| compound | space group | functional | result |
|---|---|---|---|
| Ca1 O8 V3 | Pnnm | ML-r2SCAN+U | elastic stiffness constant C33 119 GPa |
| La8 Mg1 Rh2 | C2/m | ML-r2SCAN | reflectance at 633 nm 64 % |